Estimates, from a fitted model

Columns: ML-estimated electrical resistivity [microhm-centimetres]; ML-estimated volume per atom [Å³]; ML-estimated highest phonon frequency [cm⁻¹]; ML-estimated bulk modulus [gigapascals]
tetragonal TmNi₂Mo₂N (I4/mmm, tetragonal): 60, 13.53, 536, 210
Cr₂As₀.₉₄Ir₀.₀₆: 255, 13.69, 313, 120
HfCoGe: 139, 15.15, 292, 170
Ca3InAg0.0374C0.8966N0.025: 117, 26.0, 383, 47
BAu: 22.8, 12.40, 842, 160
monoclinic CrAs₂ (C2/m, monoclinic): 177, 16.00, 318, 120
Co0.185Nb0.065TiS2: 438, 17.61, 407, 79
Ce₃InC₀.₉₃₄O₀.₀₀₁₃N₀.₀₂₃₈: 160, 26.6, 330, 59
CePt₃Ga₅: 43.9, 17.59, 244, 130
tetragonal NbTe (I4₁md, tetragonal): 78, 21.6, 239, 110
Er5Pd0.4Pt1.6In4: 73, 23.5, 199, 80
LiRu₄P₁₂: 420, 14.92, 533, 160
cubic CuFe₂S₄ (Fd3̄m, cubic): 767, 16.30, 384, 90
Sm₃Fe₄Sn₁₃: 113, 21.8, 210, 79
DyScGa: 129, 23.7, 224, 67
Na5Sr3N: 19.5, 38.3, 295, 13
Ta₀.₆₇Mo₀.₃₃: 16.7, 17.17, 226, 220
ErFe₂Si₀.₃₆Ge₁.₆₄: 244, 15.86, 352, 120
Fe₄C: 92, 10.17, 660, 170
Sc₄Ru₇Ge₆: 146, 15.49, 322, 180
CeB₃Au: 49.4, 12.89, 872, 150
TmSi₂Ni₂C: 51, 13.21, 663, 160
LiIr₂O₆: 127, 10.58, 757, 170
YbIn₄: 36.9, 26.3, 153, 46